Throughout this document, values are a machine-learned model's estimates of what the named functional would produce, not calculations or measurements. Some random noise has been added.

The short answer is that the surrogate r²SCAN segregation energy (final minus initial energy as the dopant leaves the semiconductor interior for the best interface site) for C at an interstitial site at the TiGa3/Si(001) interface (remark: an idealized interface) is about -1.87 eV.
System: ZrGe2 on Si(001) with interstitial Fe at the interface (remark: an idealized interface); functional: surrogate r²SCAN; segregation energy per atom (most stable interface position minus a position inside the semiconductor): -1.9 eV.
In the case of the Pd (fcc)/Si(111) heterointerface hosting an interstitial Au atom (remark: an idealized interface), the interfacial segregation energy (energy at the preferred interface site, taking the semiconductor interior as zero) from surrogate r²SCAN is -2.00 eV.
In surrogate r²SCAN, the energy of segregation (dopant at the optimal interface site minus dopant in the semiconductor) associated with the Mg/Ge(001) heterointerface hosting a single C atom replacing Ge (remark: an idealized interface) is -0.4 eV.
Note on the Cu_i defect at the interface that Ge(001) forms with a-PrYO3 (remark: an idealized interface; a learned potential made the glass): best-site segregation energy (interface minus semiconductor interior) with surrogate r²SCAN is about -1.7 eV.
For the interface segregation energy for S substituting for Si at the interface of Si(110) with an overlayer of NiGe (remark: an idealized interface), the surrogate r²SCAN value is -2.0 eV.
The surrogate r²SCAN number for the bulk-to-interface segregation energy of an interstitial vanadium atom at an interface site in the Ni2Si (Co2Si type)/Ge(001) stack (remark: an idealized interface) is -2.72 eV.
When interstitial S in the interfacial region of C49-TiSi2/Ge(001) (remark: an idealized interface) is treated with surrogate r²SCAN, the segregation energy (energy change on moving the dopant from inside the semiconductor to its most stable interface site) is about -2.9 eV.
Using surrogate r²SCAN, we find that the interface segregation energy (lowest-energy interface site minus semiconductor bulk site) for substitutional P at the Si(110) face beneath a layer of NbGe2 (remark: an idealized interface) is -1.0 eV.
For reference, the surrogate r²SCAN interface segregation energy for the Nb interstitial at the Si(110) face beneath a layer of Sr (remark: an idealized interface) is -1.44 eV.
Density functional theory with surrogate r²SCAN puts the interface segregation energy for substitutional In at the interface that Si(001) forms with PtGe2 (remark: an idealized interface) at -1.3 eV.
The surrogate r²SCAN number for the solute segregation energy (energy with the dopant at its preferred interface site less that with it in the semiconductor) of CaGe2 on Si(111) with interstitial Al at the interface (remark: an idealized interface) is about -1.0 eV.
